Q: What does ML-r²SCAN give for the (101) surface plane of Sc$_{4}$CON$_{2}$ [I4/mmm]?
A: The electron work function is 3.0 eV.

Task: estimate the ML-r²SCAN result for RbUP$_{2}$O$_{8}$ [P$\bar{3}$m1] (remark: without LO-TO splitting).
Answer: top zone-centre optical mode 1229 1/cm

Task: estimate the ML model of a dielectric-dependent hybrid with spin–orbit coupling result for the β-Al$_{0.75}$Ga$_{1.25}$O$_{3}$/β-In$_{2}$O$_{3}$ heterojunction, pseudomorphic on β-Ga$_{2}$O$_{3}$(010) (remark: this method failed a lab check).
Answer: valence-band offset (β-Al$_{0.75}$Ga$_{1.25}$O$_{3}$ minus β-In$_{2}$O$_{3}$) -0.2 eV

Q: What does ML-r2SCAN+rVV10 give for amorphous (GeO$_{2}$)$_{0.85}$(ZnO)$_{0.15}$ (remark: a learned potential made the glass)?
A: The Young modulus is 49 GPa.

Task: estimate the ML-r2SCAN+rVV10 result for Sr(111) on B-ended ScB2(0001) (aluminium diboride structure) (remark: this method failed a lab check).
Answer: work of separation 3.3 J m-2

Q: What does ML-r²SCAN give for a crystalline IrRu/amorphous Al$_{2}$O$_{3}$ stack, interfacial oxygen 2 nm⁻² (remark: a learned potential made the glass; this method failed a lab check)?
A: The effective work function is 5.3 eV.

Task: estimate the ML-r2SCAN+rVV10 result for ScCdCsSe$_{3}$ [P2$_{1}$/m].
Answer: predicted energy gap 2.0 eV

Task: estimate the ML-r²SCAN result for a neutral vacancy on the Sc sublattice in Hg$_{12}$ScY$_{7}$ [P$\bar{4}$2$_{1}$m] (scandium chemical potential at its upper limit).
Answer: formation energy 1.8 eV